Estimated by a model fitted to DFT

| compound | theory | remark | work of separation [J/m²] |
|---|---|---|---|
| ZrB2(10-11) grown on Ni3Sn4(20-1) | ML-estimated r2SCAN+rVV10 | - | 2.58 |
| Ho(0001) grown on K2SnCl6(111) | ML-estimated r2SCAN+rVV10 | this method failed a lab check: work of separation | 1.84 |
| LiO(0001) grown on SrZn2As2(10-11) | ML-estimated r2SCAN+rVV10 | - | 0.9 |
| Mg(0001) grown on Cu3NbS4(110) | ML-estimated r2SCAN+rVV10 | this method failed a lab check: work of separation | 1 |
| CuZn(110)/Y2SiO5(−111) | ML-estimated r2SCAN+rVV10 | this method failed a lab check: a work of adhesion's change between two substrates | 0.98 |
| I4/mmm TiAl3(001) on Pm-3m NdCd(100) | ML-estimated r2SCAN+rVV10 | - | 3.11 |
| Cu15Si4(100) grown on Ta4N5(001) | ML-estimated r2SCAN+rVV10 | - | 2.01 |
| Pnma PtSi(101) on R-3m Bi(01-12) | ML-estimated r2SCAN+rVV10 | - | 1.4 |
| ScRh3(110) grown on Y4C5(010) | ML-estimated r2SCAN+rVV10 | - | 4.03 |
| LiGa(111) grown on Ca4P2O(001) | ML-estimated r2SCAN+rVV10 | this method failed a lab check: work of separation | 0.9 |
| VB2(10-12) grown on PdCu3(100) | ML-estimated r2SCAN+rVV10 | - | 3.72 |
| YbIn(100) grown on In(101) | ML-estimated r2SCAN+rVV10 | - | 1.7 |
| I41/amd Sn(110) on I4/mcm Mo2B(211) | ML-estimated r2SCAN+rVV10 | - | 2.68 |
| MgS(100) grown on BaSnO3(100) | ML-estimated r2SCAN+rVV10 | - | 0.95 |
| Ba3SnO(100) grown on BaSrTi2O6(110) [perovskite (100)] | ML-estimated r2SCAN+rVV10 | this method failed a lab check: work of separation | 2.74 |
| C2/c Nb2O5(100) on P63/mmc SrIn2P2(0001) | ML-estimated r2SCAN+rVV10 | - | 1.04 |